# ML estimates

amorphous Si–Sb–Te (14 at.% Si, 23 at.% Sb and 63 at.% Te)
functional: ML-r²SCAN+rVV10
remark: a learned potential made the glass
E-modulus: 18 GPa

amorphous Ni60N23Mo17
functional: ML-r2SCAN meta-GGA
remark: a learned potential made the glass; the modulus is about 15% above a fully relaxed glass's
E-modulus: 137 GPa

amorphous zinc lutetium gallium oxide (Lu/(Zn+Lu+Ga) = 0.32, Ga/(Zn+Lu+Ga) = 0.08)
functional: ML-r²SCAN+rVV10
remark: a learned potential made the glass
E-modulus: 96 GPa

amorphous SiLaON (38 at.% Si, 2.4 at.% La, 19.7 at.% O and 39.9 at.% N)
functional: ML-r²SCAN+rVV10
remark: a learned potential made the glass
E-modulus: 184 GPa

amorphous hafnium titanium zirconium oxide (Hf₀.₇₃Ti₀.₂₁Zr₀.₀₆O₂)
functional: ML-r²SCAN+rVV10
remark: a learned potential made the glass
E-modulus: 145 GPa

amorphous boron aluminum silicon oxide (Al/(B+Al+Si) = 0.33, Si/(B+Al+Si) = 0.3)
functional: ML-r²SCAN+rVV10
remark: a learned potential made the glass
E-modulus: 61 GPa

amorphous aluminum silicon zirconium oxide (Si/(Al+Si+Zr) = 0.32, Zr/(Al+Si+Zr) = 0.11)
functional: ML-r²SCAN+rVV10
remark: a learned potential made the glass
E-modulus: 114 GPa

Ni–W–B glass (51 at.% Ni, 29 at.% W and 20 at.% B)
functional: ML-r2SCAN meta-GGA
remark: a learned potential made the glass; the modulus is about 15% above a fully relaxed glass's
E-modulus: 188 GPa

amorphous Zr34Fe30Sn20W16 oxide
functional: ML-r²SCAN+rVV10
remark: a learned potential made the glass
E-modulus: 99 GPa

amorphous Si:H (6 at.% H, ρ = 2.196 g/cm³)
functional: ML-r²SCAN+rVV10
remark: a learned potential made the glass
E-modulus: 105 GPa

amorphous Ge25Sb15Se31Te29
functional: ML-r²SCAN+rVV10
remark: a learned potential made the glass
E-modulus: 21 GPa

amorphous zirconium titanium aluminum hafnium oxide (Ti/(Zr+Ti+Al+Hf) = 0.18, Al/(Zr+Ti+Al+Hf) = 0.15, Hf/(Zr+Ti+Al+Hf) = 0.14)
functional: ML-r²SCAN+rVV10
remark: a learned potential made the glass
E-modulus: 140 GPa

amorphous hafnium yttrium oxide (Y/(Hf+Y) = 0.43)
functional: ML-r²SCAN+rVV10
remark: a learned potential made the glass
E-modulus: 133 GPa

Fe–Co–Si glass (76 at.% Fe, 19 at.% Co and 5 at.% Si)
functional: ML-r2SCAN meta-GGA
remark: a learned potential made the glass; the modulus is about 15% above a fully relaxed glass's
E-modulus: 155 GPa

amorphous Ge39Sb6Zr55
functional: ML-r²SCAN+rVV10
remark: a learned potential made the glass
E-modulus: 112 GPa

amorphous ZrLaON (24.1 at.% Zr, 14.8 at.% La, 42.8 at.% O and 18.3 at.% N)
functional: ML-r²SCAN+rVV10
remark: a learned potential made the glass
E-modulus: 108 GPa

amorphous Fe–P–Te (68 at.% Fe, 25 at.% P and 7 at.% Te)
functional: ML-r2SCAN meta-GGA
remark: a learned potential made the glass; the modulus is about 15% above a fully relaxed glass's
E-modulus: 121 GPa

amorphous Si72Zn28 oxynitride with 30% N
functional: ML-r²SCAN+rVV10
remark: a learned potential made the glass
E-modulus: 107 GPa

amorphous As–Sb–Se (16 at.% As, 49 at.% Sb and 35 at.% Se)
functional: ML-r²SCAN+rVV10
remark: a learned potential made the glass
E-modulus: 24 GPa

amorphous zirconium tantalum aluminum oxide (Ta/(Zr+Ta+Al) = 0.3, Al/(Zr+Ta+Al) = 0.09)
functional: ML-r²SCAN+rVV10
remark: a learned potential made the glass
E-modulus: 125 GPa

amorphous SiHfAlON (20 at.% Si, 13.2 at.% Hf, 4.5 at.% Al, 40.5 at.% O and 21.8 at.% N)
functional: ML-r²SCAN+rVV10
remark: a learned potential made the glass
E-modulus: 139 GPa

amorphous Ni55Cu45 oxide
functional: ML-r²SCAN+rVV10
remark: a learned potential made the glass
E-modulus: 88 GPa

amorphous calcium hafnium tantalum oxide (Hf/(Ca+Hf+Ta) = 0.14, Ta/(Ca+Hf+Ta) = 0.07)
functional: ML-r²SCAN+rVV10
remark: a learned potential made the glass
E-modulus: 80 GPa

amorphous silicon phosphorus strontium oxide (P/(Si+P+Sr) = 0.29, Sr/(Si+P+Sr) = 0.25)
functional: ML-r²SCAN+rVV10
remark: a learned potential made the glass
E-modulus: 53 GPa